ZrSiS/1L WSSe (S side down) contact by ML-r²SCAN+rVV10 with HSE06 band edges (remark: this method failed a lab check) => φ_Bn 0.88 eV
NbS2/1L MoSe2 contact by ML-r²SCAN+rVV10 with HSE06 band edges (remark: this method failed a lab check) => φ_Bn 1.76 eV